At the ML-r²SCAN+rVV10 level, a TmMg(100) [Pm-3m]/BaZrO3(100) [Pm-3m] stack, fit 2 (remark: this method failed a lab check) shows an ideal work of separation of 2.2 J m-2.
At the ML-r²SCAN level, the thallium tin bromide TlSn2Br5 (No. 140) shows a predicted E_g of 2.7 eV.